Values estimated by a neural network for possibly hypothetical materials.

Calculations on Hf9La3Ba4N4 in P-3m1 with ML-DFT (r2SCAN) yield an estimated energy gap of 0.00 eV.
Calculations on a Sc3InN (100) contact to NaTmS2 (0001) with ML-r²SCAN+rVV10 with HSE06 band edges (remark: this method failed a lab check; 4f levels left out) yield an electron Schottky barrier of 0.56 eV.
Calculations on W4TaSb in I4/mmm with ML-DFT (r2SCAN) yield a G of 65 GPa.
With ML-DFT (r2SCAN), we obtain for Lu2RaF8 in C2/m an effective mass of electrons of 0.54 m0.
Calculations on a-Si0.83Al0.17O0.202N1.142 with ML-r²SCAN with HSE06's shift (remark: a learned potential made the glass; this method failed a lab check) yield an estimated optical band gap Eg from the Tauc plot of 4.71 eV.
With ML-r²SCAN+rVV10, we obtain for bilayer TaV2Se2 (remark: this method failed a lab check) a work of separation of 0.408 J m⁻².
With ML-r²SCAN+rVV10 with HSE06 band edges, we obtain for substitutional gold on the gallium site in digallium tritelluride in Cc (growth conditions giving the lowest defect formation energy) (remark: further charges may be stable) a defect formation energy at mid-gap of 0.80 eV.
Calculations on the (131) surface of GeTeRh10Se4 in Cmcm with ML-DFT (r2SCAN) yield a workfunction of 4.74 eV.
With ML-DFT (r2SCAN), we obtain for a-Al2O3 with an AgRe metal gate (remark: a learned potential made the glass; this method failed a lab check) an effective metal work function of 4.04 eV.
With ML-r²SCAN+rVV10, we obtain for Ag2SnF6 in R-3 (remark: without LO-TO splitting) a highest phonon wavenumber at q = 0 (without LO–TO splitting) of 565 cm-1.
Calculations on amorphous Si68Hf28Mg4 oxynitride with 42% N with ML-DFT (r2SCAN) (remark: a learned potential made the glass) yield a DC dielectric constant of 9.9.
With ML-r²SCAN+rVV10, we obtain for Sc3Y3Si2B10 in P-1 an estimated energy gap of 0.00 eV.